Au3Cu on diamond(111); ML-r²SCAN with HSE06 band edges (remark: this method failed a lab check); n-type SBH: 4.06 eV
Mg2(SeO4)(OH)2 (#15); ML-HSE06 hybrid DFT; estimated VBM–CBM gap: 6.01 eV
amorphous Al4S96; ML-r²SCAN+rVV10 (remark: a learned potential made the glass); energy of formation ΔEf: -0.04 eV atom⁻¹
Mo3Te4 (#2), (01-1) slab; ML-r2SCAN meta-GGA; WF: 4.89 eV
La7Hf3Th7Nb5Bi7S11 (#1); ML-HSE06 hybrid DFT; estimated VBM–CBM gap: 0.00 eV
Zn2AuInO4 (P63/mmc), Li on Au's site, in the growth that favours it most; ML-r²SCAN with HSE06 band edges (remark: further charges may be stable); defect formation energy at mid-gap: 0.85 eV
Sr solute in Rh at 750 K; ML-r2SCAN meta-GGA; ΔG_seg at grain boundaries: -1.82 eV
Ag0.5K0.5NbO3–PbTiO3 heterointerface on Ba0.5Sr0.5HfO3(001); an ML model of a dielectric-dependent hybrid + spin-orbit coupling (remark: this method failed a lab check); conduction band offset Ec(PbTiO3) − Ec(K0.5Ag0.5NbO3): 0.28 eV
BaIn2Mo4W2N (#44); ML-r2SCAN meta-GGA; heat of formation: -0.13 eV atom⁻¹
TiPt8 (#139), (001) slab; ML-RPBE; WF: 5.18 eV
orthorhombic MoP2(010) on rhombohedral InGaZnO4(11-20); ML-r²SCAN+rVV10 (remark: this method failed a lab check); work of separation per unit area: 1.03 J/m2
MnCrSe4 (R3); ML-r²SCAN+rVV10; heat of formation: -0.63 eV atom⁻¹
Zn2TeO (R3m), (11-20) surface; ML-r²SCAN+rVV10; γ_surf: 0.37 J/m2
HfAu3 (#63), (023) slab; ML-r2SCAN meta-GGA; WF: 4.65 eV
BaCoF5 (Ibca); ML-HSE06 hybrid DFT; clamped-ion dielectric permittivity ε(∞): 2.50
SiSO5 (#9); ML-r²SCANh; estimated VBM–CBM gap: 7.41 eV
Ba2Sc4Nb2P8O33 (#5); ML-r2SCAN meta-GGA; hole mass: 12.8 m0
Hf2TiPt (#123); ML-r2SCAN meta-GGA; Drude plasma energy ħΩ_p: 3.36 eV
V3Rh on BeTe(110); ML-r2SCAN meta-GGA; specific interfacial energy: 1.32 J/m2
C2H8Cl2N4O2Zn (#2); ML-HSE06 hybrid DFT; clamped-ion dielectric permittivity ε(∞): 2.51
amorphous Si57H35C8 at 2.033 g/cm³; ML-r²SCAN+rVV10 (remark: a learned potential made the glass); elastic modulus (E): 76 GPa
tetragonal Mo2N(101) on cubic MgRh2O4(100); ML-r²SCAN+rVV10 with HSE06 band edges (remark: this method failed a lab check); n-type SBH: 1.82 eV
BiCuS2 (#62), copper-site magnesium (Mg_{Cu}); ML-HSE06 hybrid DFT (remark: further charges may be stable); ε(+/0) − Ev: 1.31 eV
SrTa10BO19 (P2221); ML-HSE06 hybrid DFT; estimated VBM–CBM gap: 0.52 eV
amorphous Y oxynitride with 49% N; ML-r2SCAN meta-GGA (remark: a learned potential made the glass); total dielectric constant (electronic + ionic): 20.8
single-layer BiOCl/Pb(110) interface; ML-r²SCAN+rVV10 with HSE06 band edges (remark: this method failed a lab check); n-type SBH: -0.34 eV
NdOF (R-3m), (10-17) surface; ML-r2SCAN meta-GGA; γ_surf: 0.74 J/m2
Zn3Ag2Ge18N (Pm); ML-r2SCAN meta-GGA; shear modulus: 41.1 GPa
orthorhombic ZnCl2(010) on a rhombohedral CrI3(0001) substrate; ML-r²SCAN+rVV10 with HSE06 band edges; valence band offset Ev(ZnCl2) − Ev(CrI3): -2.73 eV
Ca2InGaO5 (#36); ML-r2SCAN meta-GGA (remark: without LO-TO splitting); top zone-centre optical mode: 680 cm^-1
ScIr on GaN(0001); ML-r2SCAN meta-GGA; specific interfacial energy: 1.30 J/m2
melt-quenched amorphous Hf0.36Y0.35La0.29O0.24N0.96; ML-r2SCAN meta-GGA (remark: a learned potential made the glass); total dielectric constant (electronic + ionic): 24.0